A fitted model's guesses for possibly hypothetical materials:

ML-r2SCAN with HSE06's shift run on amorphous Li55Ta26Zr19 oxide (remark: a learned potential made the glass; this method failed a lab check) finished: estimated Tauc band gap = 4.97 eV
ML-r2SCAN with HSE06's shift run on (Zr₀.₉₈Hf₀.₀₂)O₂ glass (remark: a learned potential made the glass; this method failed a lab check) finished: estimated Tauc band gap = 5.04 eV
ML-r2SCAN with HSE06's shift run on Te-Ba-Se glass (19 at.% Ba and 7 at.% Se, balance Te) (remark: a learned potential made the glass; this method failed a lab check) finished: estimated Tauc band gap = 0.96 eV
ML-r2SCAN with HSE06's shift run on Te-Zr-Sb-S glass (21 at.% Zr, 20 at.% Sb and 12 at.% S, balance Te) (remark: a learned potential made the glass; this method failed a lab check) finished: estimated Tauc band gap = 1.02 eV
ML-r2SCAN with HSE06's shift run on amorphous Hf52Zr31Cr17 oxynitride with 28% N (remark: a learned potential made the glass; this method failed a lab check) finished: estimated Tauc band gap = 3.36 eV
ML-r2SCAN with HSE06's shift run on Sb-Se-Ge-P glass (36 at.% Se, 19 at.% Ge and 7 at.% P, balance Sb) (remark: a learned potential made the glass; this method failed a lab check) finished: estimated Tauc band gap = 0.53 eV
ML-r2SCAN with HSE06's shift run on glassy Mg-Nb-Ge (12 at.% Nb and 4 at.% Ge, balance Mg) (remark: a learned potential made the glass; this method failed a lab check) finished: estimated Tauc band gap = 2.24 eV
ML-r2SCAN with HSE06's shift run on AlZrTaON glass (21.7 at.% Al, 10.7 at.% Zr, 4.4 at.% Ta, 60.1 at.% O and 3.2 at.% N) (remark: a learned potential made the glass; this method failed a lab check) finished: estimated Tauc band gap = 4.68 eV
ML-r2SCAN with HSE06's shift run on amorphous Y79Cd21 oxide (remark: a learned potential made the glass; this method failed a lab check) finished: estimated Tauc band gap = 4.06 eV
ML-r2SCAN with HSE06's shift run on aluminum titanium hafnium oxide glass (Ti/(Al+Ti+Hf) = 0.15, Hf/(Al+Ti+Hf) = 0.15) (remark: a learned potential made the glass; this method failed a lab check) finished: estimated Tauc band gap = 4.38 eV
ML-r2SCAN with HSE06's shift run on W-Ga-Te-Se glass (27 at.% Ga, 25 at.% Te and 11 at.% Se, balance W) (remark: a learned potential made the glass; this method failed a lab check) finished: estimated Tauc band gap = 1.62 eV
ML-r2SCAN with HSE06's shift run on Te-Sb-Ga glass (32 at.% Sb and 19 at.% Ga, balance Te) (remark: a learned potential made the glass; this method failed a lab check) finished: estimated Tauc band gap = 0.62 eV
ML-r2SCAN with HSE06's shift run on Se-S-As glass (43 at.% S and 6 at.% As, balance Se) (remark: a learned potential made the glass; this method failed a lab check) finished: estimated Tauc band gap = 1.78 eV
ML-r2SCAN with HSE06's shift run on amorphous Hf83Nb14Al3 oxide (remark: a learned potential made the glass; this method failed a lab check) finished: estimated Tauc band gap = 4.44 eV
ML-r2SCAN with HSE06's shift run on HfSiON glass (20.8 at.% Hf, 18.4 at.% Si, 25.5 at.% O and 35.3 at.% N) (remark: a learned potential made the glass; this method failed a lab check) finished: estimated Tauc band gap = 3.67 eV
ML-r2SCAN with HSE06's shift run on amorphous Ti49Bi34Zr17 oxide (remark: a learned potential made the glass; this method failed a lab check) finished: estimated Tauc band gap = 3.73 eV